Formula	Functional	Remark	Average distance between bonded atoms [angstrom]
amorphous Si-Al-Ba-O-N (cation ratio Si:Al:Ba = 58:36:6, N/(N+O) = 0.5)	ML-r2SCAN+rVV10	a learned potential made the glass	1.891
amorphous Hf64Al36 oxynitride with 32% N	ML-r2SCAN+rVV10	a learned potential made the glass	2.042
amorphous Zn53Mg43Zr4 oxide	ML-r2SCAN+rVV10	a learned potential made the glass	2.005
amorphous P–Te–S (4 at.% P, 27 at.% Te and 69 at.% S)	ML-r2SCAN+rVV10	a learned potential made the glass	2.313
amorphous Zr–Si–H (13 at.% Zr, 79 at.% Si and 8 at.% H, mass density 2.285 g cm⁻³)	ML-r2SCAN+rVV10	a learned potential made the glass	2.339
amorphous TaBOx (Ta:B = 60:40)	ML-r2SCAN+rVV10	a learned potential made the glass	1.805
amorphous Ta–Si–Sb (57 at.% Ta, 25 at.% Si and 18 at.% Sb)	ML-r2SCAN+rVV10	a learned potential made the glass	2.852
amorphous Al-Si-O-N (cation ratio Al:Si = 66:34, N/(N+O) = 0.46)	ML-r2SCAN+rVV10	a learned potential made the glass	1.800
amorphous Sc–N (53 at.% Sc and 47 at.% N, mass density 2.593 g cm⁻³)	ML-r2SCAN+rVV10	a learned potential made the glass	2.123
amorphous Ge44Si32W24 oxide	ML-r2SCAN+rVV10	a learned potential made the glass	1.740
amorphous B43Co29Si28 oxide	ML-r2SCAN+rVV10	a learned potential made the glass	1.628
amorphous Hf44Ti30La20Si6 oxide	ML-r2SCAN+rVV10	a learned potential made the glass	2.142
amorphous La–Ge–Se (48 at.% La, 14 at.% Ge and 38 at.% Se)	ML-r2SCAN+rVV10	a learned potential made the glass	2.910
amorphous aluminum lead oxide (Pb/(Al+Pb) = 0.18)	ML-r2SCAN+rVV10	a learned potential made the glass	1.952
amorphous Fe–Ta–B (84 at.% Fe, 5 at.% Ta and 11 at.% B)	ML-r2SCAN	a learned potential made the glass	2.548
amorphous Ti–Te–Se (51 at.% Ti, 12 at.% Te and 37 at.% Se)	ML-r2SCAN+rVV10	a learned potential made the glass	2.647